Machine-learning estimates, not calculations

I-42d CuInS2(101) on Fm-3m RbH(110); ML-estimated r2SCAN+rVV10; ideal work of separation: 1.12 J m⁻²
F-43m InP(110) on R-3 BaSnF6(11-20); ML-estimated r2SCAN+rVV10; ideal work of separation: 0.29 J m⁻²
cubic SrPd₂(110) deposited on 3C-Ag(111); ML-estimated r2SCAN+rVV10; ideal work of separation: 2.04 J m⁻²
cubic Fe(110) deposited on orthorhombic AuSn₄(010); ML-estimated r2SCAN+rVV10; ideal work of separation: 2.78 J m⁻²
cubic Ir₃Ge₇(110) deposited on body-centered cubic Li(110); ML-estimated r2SCAN+rVV10; ideal work of separation: 2.39 J m⁻²
P-6m2 WN(10-10) on P42/nmc ZrO2(001); ML-estimated r2SCAN+rVV10 (remark: this method failed a lab check: work of separation); ideal work of separation: 0.73 J m⁻²
cubic Co₂MnGa(110) deposited on orthorhombic Pd₃S(110); ML-estimated r2SCAN+rVV10; ideal work of separation: 3.07 J m⁻²
P6/mmm CoSn(10-10) on P-3m1 Sb2Te(0001); ML-estimated r2SCAN+rVV10; ideal work of separation: 1.22 J m⁻²
cubic BaNbO₃(100) deposited on β-Co(110); ML-estimated r2SCAN+rVV10; ideal work of separation: 2.68 J m⁻²
Fd-3m Si(111) on Fm-3m BaO(100); ML-estimated r2SCAN+rVV10; ideal work of separation: 1.18 J m⁻²
Cu(001) on top of LaInO₃(100); ML-estimated r2SCAN+rVV10 (remark: this method failed a lab check: a work of adhesion's change between two substrates); ideal work of separation: 1.44 J m⁻²
P63/mmc Ti2GaN(10-10) on R3c LiNbO3(11-20); ML-estimated r2SCAN+rVV10 (remark: this method failed a lab check: work of separation); ideal work of separation: 1.66 J m⁻²
cubic ScPt₃(100) deposited on rock-salt ThGe(100); ML-estimated r2SCAN+rVV10; ideal work of separation: 3.67 J m⁻²
orthorhombic Ni₂Si(101) deposited on CrB-type TaB(111); ML-estimated r2SCAN+rVV10; ideal work of separation: 4.66 J m⁻²
rhombohedral Ni₃S₂(01-12) deposited on hexagonal Zr(0001); ML-estimated r2SCAN+rVV10; ideal work of separation: 3.88 J m⁻²
hexagonal MgB₂(0001) deposited on cubic LuS(100); ML-estimated r2SCAN+rVV10; ideal work of separation: 3.41 J m⁻²
rhombohedral Ni₃S₂(01-12) deposited on cubic Y₂Ti₂O₇(110); ML-estimated r2SCAN+rVV10 (remark: this method failed a lab check: work of separation); ideal work of separation: 0.77 J m⁻²
cubic NiAl(110) deposited on TaN(11-20) (P-62m); ML-estimated r2SCAN+rVV10; ideal work of separation: 2.26 J m⁻²
hexagonal NbN(10-11) deposited on δ-TaNi₃(010); ML-estimated r2SCAN+rVV10; ideal work of separation: 4.3 J m⁻²
Pm-3m VTc(100) on Cmcm ScGe(111); ML-estimated r2SCAN+rVV10; ideal work of separation: 3.66 J m⁻²
cubic ScB₁₂(100) deposited on cubic AuZn(111); ML-estimated r2SCAN+rVV10; ideal work of separation: 2.05 J m⁻²
hexagonal Mo₂GaC(10-10) deposited on cubic InAs(110); ML-estimated r2SCAN+rVV10 (remark: this method failed a lab check: work of separation); ideal work of separation: 1.04 J m⁻²
hexagonal Dy(0001) deposited on tetragonal TiAl(001); ML-estimated r2SCAN+rVV10; ideal work of separation: 3.13 J m⁻²
cubic YPd₃(110) deposited on hexagonal WC(10-10); ML-estimated r2SCAN+rVV10; ideal work of separation: 3.5 J m⁻²